NbTb (space group P-62m); ML-DFT-r2SCAN; daylight transmittance of a 10 nm film: 18.4 %
Pd3PtSi2 (space group Cmc2_1); ML-DFT-r2SCAN; daylight transmittance of a 10 nm film: 25.2 %
Zr3Si4Sn2 (space group P-62m); ML-DFT-r2SCAN; daylight transmittance of a 10 nm film: 17.7 %
La6Y4FeCu2Ir3 (space group Cm); ML-DFT-r2SCAN; daylight transmittance of a 10 nm film: 28.1 %
Ca8Al6Ga3Si9Pd16 (space group P-4m2); ML-DFT-r2SCAN; daylight transmittance of a 10 nm film: 37.3 %
La2AuO5 (space group P4/ncc); ML-DFT-r2SCAN; daylight transmittance of a 10 nm film: 86.1 %
La4PtIn (space group C2/c); ML-DFT-r2SCAN; daylight transmittance of a 10 nm film: 26.2 %
Zr5MoN4 (space group I4/m); ML-DFT-r2SCAN; daylight transmittance of a 10 nm film: 27.9 %
YScAlCu (space group Amm2); ML-DFT-r2SCAN; daylight transmittance of a 10 nm film: 33.4 %
Tl8Se3S4F (space group Pna21); ML-DFT-r2SCAN; daylight transmittance of a 10 nm film: 50.2 %
BaCu2AuAs (space group Pmmn); ML-DFT-r2SCAN; daylight transmittance of a 10 nm film: 30.0 %
Rb2FeCr2O7 (space group Pm-3m); ML-DFT-r2SCAN; daylight transmittance of a 10 nm film: 91 %
Ca3Mg4Zn4 (space group Immm); ML-DFT-r2SCAN; daylight transmittance of a 10 nm film: 32.3 %
AlZr4O8 (space group F-43m); ML-DFT-r2SCAN; daylight transmittance of a 10 nm film: 82.5 %
CrCoSn2 (space group P6/mmm); ML-DFT-r2SCAN; daylight transmittance of a 10 nm film: 26.6 %
Y2IrPtC (space group P4/mmm); ML-DFT-r2SCAN; daylight transmittance of a 10 nm film: 34.7 %
W2Rh5Pt5 (space group C2/m); ML-DFT-r2SCAN; daylight transmittance of a 10 nm film: 8.35 %
Y4Au3Pd (space group P4/mmm); ML-DFT-r2SCAN; daylight transmittance of a 10 nm film: 56.6 %
Y3Ga8Sn3 (space group Immm); ML-DFT-r2SCAN; daylight transmittance of a 10 nm film: 13.7 %
Ca2Co2RhIr2B4 (space group Fmmm); ML-DFT-r2SCAN; daylight transmittance of a 10 nm film: 28.4 %
Nb2CoS6 (space group C2/m); ML-r²SCAN+rVV10; daylight transmittance of a 10 nm film: 42.0 %
SrRhAl (space group P4/nmm); ML-DFT-r2SCAN; daylight transmittance of a 10 nm film: 32.6 %
Sr2Pt2Cu (space group Immm); ML-DFT-r2SCAN; daylight transmittance of a 10 nm film: 39.6 %
Mn10Ni45Ir3Rh2 (space group P4/mmm); ML-DFT-r2SCAN; daylight transmittance of a 10 nm film: 16.7 %
Zn2Rh3Sn2 (space group R-3m); ML-DFT-r2SCAN; daylight transmittance of a 10 nm film: 33.0 %
P2Pd5Ag5 (space group Pmmm); ML-DFT-r2SCAN; daylight transmittance of a 10 nm film: 29.5 %
Sr6Y2Mg5Au14 (space group Pmc21); ML-DFT-r2SCAN; daylight transmittance of a 10 nm film: 39.6 %
V3HRu3Pt15 (space group Cm); ML-DFT-r2SCAN; daylight transmittance of a 10 nm film: 10.6 %
Zr2TiN2 (space group Pnma); ML-DFT-r2SCAN; daylight transmittance of a 10 nm film: 27.7 %
Si2Se (space group P-3m1); ML-r²SCAN+rVV10; daylight transmittance of a 10 nm film: 53.6 %
Ca2Zn3 (space group Immm); ML-DFT-r2SCAN; daylight transmittance of a 10 nm film: 38.1 %
Mn6SnSb2 (space group P3m1); ML-DFT-r2SCAN; daylight transmittance of a 10 nm film: 27.9 %